Machine-learning estimates, not calculations

Cmcm YGe (001) on a Pnma BaI<sub>2</sub> (100) substrate was studied in ML-estimated r²SCAN+rVV10 (remark: this method failed a lab check: work of separation), where its interface separation energy equals 0.59 J/m².

Pbam Y<sub>4</sub>C<sub>5</sub> (110) on a R-3m As (0001) substrate was studied in ML-estimated r²SCAN+rVV10, where its interface separation energy equals 1.18 J/m².

P6<sub>3</sub>/mcm Ti<sub>5</sub>Si<sub>3</sub> (0001) on a Pmn2<sub>1</sub> AgCu<sub>2</sub>PS<sub>4</sub> (010) substrate was studied in ML-estimated r²SCAN+rVV10 (remark: this method failed a lab check: work of separation), where its interface separation energy equals 2.74 J/m².

I4/mcm TiSb2(110) on P63/mmc Mg(0001) was studied in ML-estimated r²SCAN+rVV10, where its interface separation energy equals 1.38 J/m².

Within ML-estimated r²SCAN+rVV10, P63/mmc Ti2InN(0001) on P63mc ZnO(10-10) (remark: this method failed a lab check: work of separation) is found to have an interface separation energy of 3.31 J/m².

Within ML-estimated r²SCAN+rVV10, the VN (001)/Sb (0001) interface (remark: this method has passed no lab check, and failed one on pairs that react) is found to have a work of interfacial separation per unit area of 0.8 J/m².

Pm-3m YbIn (110) on a Fd-3m ZrW<sub>2</sub> (110) substrate was studied in ML-estimated r²SCAN+rVV10, where its interface separation energy equals 3.22 J/m².

Pbca ZnSb(010) on I-42d CuGaTe2(110) was studied in ML-estimated r²SCAN+rVV10, where its interface separation energy equals 0.59 J/m².

Within ML-estimated r²SCAN+rVV10, Pnma PtGe (101) on a Cmcm YSi (010) substrate is found to have an interface separation energy of 3.02 J/m².

Fm-3m CaF<sub>2</sub> (111) on a P2<sub>1</sub>/m PbTi<sub>3</sub>O<sub>7</sub> (001) substrate was studied in ML-estimated r²SCAN+rVV10, where its interface separation energy equals 1.13 J/m².

Within ML-estimated r²SCAN+rVV10, Fm-3m LaMg3(110) on Cmcm TiSi2(021) is found to have an interface separation energy of 2.37 J/m².

Within ML-estimated r²SCAN+rVV10, Cmcm VB (010) on a Pm-3m RbCaF<sub>3</sub> (100) substrate (remark: this method failed a lab check: work of separation) is found to have an interface separation energy of 0.81 J/m².

Within ML-estimated r²SCAN+rVV10, the Mo-terminated SrMoO<sub>3</sub> (001)/Cu<sub>3</sub>Au (111) interface (remark: this method has passed no lab check, and failed one on pairs that react) is found to have a work of interfacial separation per unit area of 1.63 J/m².

Fm-3m NbC (100) on a Pm-3m MgAg (110) substrate was studied in ML-estimated r²SCAN+rVV10, where its interface separation energy equals 1.83 J/m².

Within ML-estimated r²SCAN+rVV10, I4/mcm Cr<sub>5</sub>B<sub>3</sub> (001) on a Pm-3m YbIn (100) substrate is found to have an interface separation energy of 3.62 J/m².

Within ML-estimated r²SCAN+rVV10, I-42d AgAlSe<sub>2</sub> (110) on a C2/m Y<sub>2</sub>Si<sub>2</sub>O<sub>7</sub> (010) substrate is found to have an interface separation energy of 0.95 J/m².

Within ML-estimated r²SCAN+rVV10, P6/mmm NbAu2(10-11) on Cmcm ScGe(111) is found to have an interface separation energy of 2.56 J/m².

P6/mmm ZrB<sub>2</sub> (10-11) on a P4/mmm FePt (001) substrate was studied in ML-estimated r²SCAN+rVV10, where its interface separation energy equals 4.18 J/m².

Within ML-estimated r²SCAN+rVV10, P63mc AlN(11-20) on Fm-3m Cs2PbCl6(100) is found to have an interface separation energy of 0.38 J/m².

Within ML-estimated r²SCAN+rVV10, Fm-3m TbN (100) on a F-43m AlP (100) substrate is found to have an interface separation energy of 1.64 J/m².

Within ML-estimated r²SCAN+rVV10, Im-3m Li (100) on an I4/m Nb<sub>21</sub>S<sub>8</sub> (100) substrate is found to have an interface separation energy of 1.85 J/m².

Fm-3m BaF<sub>2</sub> (111) on a Pnma Sn<sub>2</sub>S<sub>3</sub> (101) substrate was studied in ML-estimated r²SCAN+rVV10, where its interface separation energy equals 0.13 J/m².

Pm-3m Ti<sub>3</sub>AlC (110) on a F-43m LiZnN (110) substrate was studied in ML-estimated r²SCAN+rVV10 (remark: this method failed a lab check: work of separation), where its interface separation energy equals 3.42 J/m².

Cmcm ScGe<sub>2</sub> (010) on a P2<sub>1</sub>/c ZnAs<sub>2</sub> (100) substrate was studied in ML-estimated r²SCAN+rVV10 (remark: this method failed a lab check: work of separation), where its interface separation energy equals 1.21 J/m².

P6<sub>2</sub>22 NbGe<sub>2</sub> (10-11) on a Pnma Nb<sub>2</sub>C (100) substrate was studied in ML-estimated r²SCAN+rVV10, where its interface separation energy equals 3.53 J/m².

I4<sub>1</sub>md NbAs (001) on a Fd-3m Pd<sub>13</sub>Te<sub>3</sub> (100) substrate was studied in ML-estimated r²SCAN+rVV10, where its interface separation energy equals 3.7 J/m².

Pnma MoGe<sub>2</sub> (101) on a P4<sub>2</sub>/mnm MoO<sub>2</sub> (001) substrate was studied in ML-estimated r²SCAN+rVV10, where its interface separation energy equals 2.06 J/m².

Within ML-estimated r²SCAN+rVV10, Cmcm TiSi<sub>2</sub> (021) on a Pm-3m BaMoO<sub>3</sub> (110) substrate is found to have an interface separation energy of 1.39 J/m².

Within ML-estimated r²SCAN+rVV10, I4/mmm TaNi2(001) on P63/mmc Re(10-10) is found to have an interface separation energy of 5.1 J/m².

Within ML-estimated r²SCAN+rVV10, Fm-3m Al(100) on P4/mmm PdHg(101) is found to have an interface separation energy of 2.55 J/m².

Within ML-estimated r²SCAN+rVV10, Fd-3m LiZn (111) on a R-3m PtCoO<sub>2</sub> (0001) substrate is found to have an interface separation energy of 4.21 J/m².

P6/mmm TaB<sub>2</sub> (10-11) on a Pm-3m HoHg (111) substrate was studied in ML-estimated r²SCAN+rVV10, where its interface separation energy equals 2.45 J/m².